Rough figures, taken from calculations and perturbed at random.

Approximate r²SCAN+rVV10 work of separation W_sep for the Nb2O5(111) (B-type pentoxide structure)–Pd(001) interface (remark: this method failed a lab check: a work of adhesion's change between two substrates): 0.82 J m-2.
Evaluating the work of separation W_sep for cubic Fe(110) on top of cubic BaF2(110) (remark: this method failed a lab check: work of separation) with approximate r²SCAN+rVV10 gives 0.07 J m-2.
The approximate r²SCAN+rVV10 work of separation W_sep for the VSi-terminated V3Si(001) (A15 structure)–Cr(110) interface is 4.13 J m-2.
At the approximate r²SCAN+rVV10 level, the work of separation W_sep for CuPd(110) on HfO2(101) (tetragonal zirconia structure) (remark: this method failed a lab check: a work of adhesion's change between two substrates) is 1.47 J m-2.
Checked the approximate r²SCAN+rVV10 work of separation W_sep for the Ta-terminated TaN(0001) (ε-TaN structure)–CuPd(110) interface and got about 4.9 J m-2.
The work of separation W_sep that approximate r²SCAN+rVV10 assigns to cubic Mo3Ge(100) on top of anti-Ruddlesden-Popper Ca4P2O(001) (remark: this method failed a lab check: work of separation) is about 1.5 J m-2.
As for orthorhombic BaPdS2(110) on top of monoclinic PbTi3O7(001), the work of separation W_sep with approximate r²SCAN+rVV10 comes out at 1.2 J m-2.
The approximate r²SCAN+rVV10 result for the work of separation W_sep of Ima2 Ba2In2O5(100) on P42/mnm GeO2(110) is about 2.12 J m-2.
The predicted work of separation W_sep for cubic C(110) on top of monoclinic Zn3Mo2O9(001), using approximate r²SCAN+rVV10, is 1.19 J m-2.
